ML estimates for known or invented materials (not calculations)

ML-r2SCAN, quasi-harmonic to first order run on Ru2CaGa (F-43m, No. 216) finished: r²SCAN orientation-averaged coefficient of linear thermal expansion at 300 K = 13.6 ppm/°C